Estimated by a model fitted to DFT

compound  method  remark  result
Cu$_{3}$Au(110) grown on TbHg(111)  ML-predicted r2SCAN+rVV10  -  interface separation energy 2.73 J/m²
ZrPtGe(100) grown on LaGa$_{2}$(10$\bar{1}$1)  ML-predicted r2SCAN+rVV10  -  interface separation energy 2.45 J/m²
rhombohedral InSe(0001) grown on BAs(111)B  ML-predicted r2SCAN+rVV10  -  interface separation energy 0.27 J/m²
Pd$_{3}$Sn(100) grown on Sc$_{2}$Te$_{3}$(001)  ML-predicted r2SCAN+rVV10  this method failed a lab check: work of separation  interface separation energy 1.73 J/m²
InBr(010) grown on LiC(112)  ML-predicted r2SCAN+rVV10  -  interface separation energy 0.43 J/m²
Mo(110)/TiSi$_{2}$(111) (C54 type)  ML-predicted r2SCAN+rVV10  this method has passed no lab check, and failed one on pairs that react  work of interfacial separation per unit area 3.84 J/m²
PtSi(011) grown on NaInS$_{2}$(10$\bar{1}$1)  ML-predicted r2SCAN+rVV10  this method failed a lab check: work of separation  interface separation energy 0.93 J/m²
Pm-3m LaPd3(100) on P63/mmc Hf(10-11)  ML-predicted r2SCAN+rVV10  -  interface separation energy 4.6 J/m²
MgAl$_{2}$C$_{2}$(10$\bar{1}$1) grown on La$_{2}$O$_{2}$S(01$\bar{1}$1)  ML-predicted r2SCAN+rVV10  -  interface separation energy 1.06 J/m²
fcc Co(111) grown on CaUO$_{4}$(01$\bar{1}$2)  ML-predicted r2SCAN+rVV10  this method failed a lab check: work of separation  interface separation energy 1.85 J/m²
TmAu(110) grown on SrHg(110)  ML-predicted r2SCAN+rVV10  -  interface separation energy 1.58 J/m²
FePd(001) grown on NdCd(110)  ML-predicted r2SCAN+rVV10  -  interface separation energy 2.95 J/m²
P63/mmc Tc(10-11) on I41/amd HfSiO4(110)  ML-predicted r2SCAN+rVV10  this method failed a lab check: work of separation  interface separation energy 1.56 J/m²
Co(0001)/rutile-structured RuO$_{2}$(110)  ML-predicted r2SCAN+rVV10  this method has passed no lab check, and failed one on pairs that react  work of interfacial separation per unit area 2.8 J/m²
Ca$_{4}$Sb$_{2}$O(001) grown on SnSe(010) [Cmcm]  ML-predicted r2SCAN+rVV10  -  interface separation energy 0.57 J/m²
Pa-3 RuSe2(100) on F-43m GaSb(110)  ML-predicted r2SCAN+rVV10  -  interface separation energy 0.99 J/m²
NiO(100) grown on CsBr(110)  ML-predicted r2SCAN+rVV10  -  interface separation energy 0.41 J/m²
Bi$_{2}$Ru$_{2}$O$_{7}$(110) grown on Sr$_{2}$SnS$_{4}$(100)  ML-predicted r2SCAN+rVV10  this method failed a lab check: work of separation  interface separation energy 1.02 J/m²
Fm-3m DyH2(111) on P4/mmm FePd(101)  ML-predicted r2SCAN+rVV10  -  interface separation energy 2.32 J/m²
GaF$_{3}$(10$\bar{1}$4) grown on BiSe$_{2}$(100)  ML-predicted r2SCAN+rVV10  -  interface separation energy 0.72 J/m²
YRh$_{2}$(111) grown on Li$_{2}$Te(111)  ML-predicted r2SCAN+rVV10  this method failed a lab check: work of separation  interface separation energy 1.47 J/m²
Pt3Sn(111) on HfC(001) (rock salt structure)  ML-predicted r2SCAN+rVV10  this method has passed no lab check, and failed one on pairs that react  work of interfacial separation per unit area 2.59 J/m²
Ta$_{2}$N(11$\bar{2}$$\bar{1}$) grown on Cu$_{2}$CdSiTe$_{4}$(110)  ML-predicted r2SCAN+rVV10  this method failed a lab check: work of separation  interface separation energy 1.91 J/m²
SrSn(010) grown on Sr$_{4}$As$_{2}$O(101)  ML-predicted r2SCAN+rVV10  this method failed a lab check: work of separation  interface separation energy 0.74 J/m²
KO(010) grown on GaP(110)  ML-predicted r2SCAN+rVV10  -  interface separation energy 0.46 J/m²
ZrSi$_{2}$(010) grown on Co$_{2}$MnGe(100)  ML-predicted r2SCAN+rVV10  -  interface separation energy 4.59 J/m²
NbAs$_{2}$(20$\bar{1}$) grown on Sr$_{4}$P$_{2}$O(101)  ML-predicted r2SCAN+rVV10  this method failed a lab check: work of separation  interface separation energy 1.09 J/m²
Ag$_{3}$Sn(021) grown on PtSi(100)  ML-predicted r2SCAN+rVV10  -  interface separation energy 1.94 J/m²
Zn(0001)/antifluorite-structured Na$_{2}$O(111)  ML-predicted r2SCAN+rVV10  this method failed a lab check: a work of adhesion's change between two substrates  work of interfacial separation per unit area 0.64 J/m²
C2/m ZnV2O6(10-1) on P-1 Te3SeO8(001)  ML-predicted r2SCAN+rVV10  -  interface separation energy 0.41 J/m²
Ni(001) on CaMoO4(001) (scheelite structure)  ML-predicted r2SCAN+rVV10  this method failed a lab check: a work of adhesion's change between two substrates  work of interfacial separation per unit area 1.31 J/m²
Pd$_{3}$Sn(100) grown on Hf(0001)  ML-predicted r2SCAN+rVV10  -  interface separation energy 5.18 J/m²